| formula | symmetry | functional | remark | result |
|---|---|---|---|---|
| a-HfSiO4 covered by crystalline MoC, interfacial oxygen 7 nm⁻² | - | ML-r²SCAN | a learned potential made the glass | unrelaxed work of separation 1.42 J/m² |
| monoclinic Ba6SeS5 | C2/m | ML-r2SCAN and r2SCAN+rVV10 | - | static dielectric constant 12.9 |
| monoclinic RbH12C17N3O12 | P2_1/c | ML-HSE06 | - | electronic permittivity 2.82 |
| (001)-oriented tetragonal BeCu3Te4 surface | I-42m | ML-r2SCAN+rVV10 | - | surface energy 0.54 J/m2 |
| triclinic LiCs2Br3 | P1 | ML-r2SCAN+rVV10 | - | hole mass 5.7 m_e |
| tetragonal BaLiAs | I-4m2 | ML-r2SCAN, without spin-orbit coupling, over all directions | - | mean electron effective mass 0.40 m_e |
| tetragonal Pd5HfAs | P4/mmm | ML-PBEsol | - | predicted band gap 0.00 eV |
| NbRh on InAlAs2(110) | - | ML-r2SCAN with HSE06 band edges | this method failed a lab check | electron barrier 0.49 eV |